Tc2VO3(AsO4) [#8]
functional: ML-r2SCAN+U
VB1–VB2 splitting in the spin channel of the VBM: 0.104 eV

ZnSrCuO3 [#44]
functional: ML-r²SCAN
VB1–VB2 splitting in the spin channel of the VBM: 0.499 eV

BaVF5 [#5]
functional: ML-r²SCAN
VB1–VB2 splitting in the spin channel of the VBM: 0.020 eV

Ag2RuH2F8 [#12]
functional: ML-r²SCAN
VB1–VB2 splitting in the spin channel of the VBM: 0.243 eV

YCrTiO5 [#55]
functional: ML-r2SCAN+U
VB1–VB2 splitting in the spin channel of the VBM: 0.001 eV

Al2VO3(PO4) [#15]
functional: ML-r2SCAN+U
VB1–VB2 splitting in the spin channel of the VBM: 0.020 eV

Ca2NiRhO6 [#12]
functional: ML-r2SCAN+U
VB1–VB2 splitting in the spin channel of the VBM: 0.044 eV

MnIn2Se2S2 [#5]
functional: ML-r2SCAN+rVV10
VB1–VB2 splitting in the spin channel of the VBM: 0.071 eV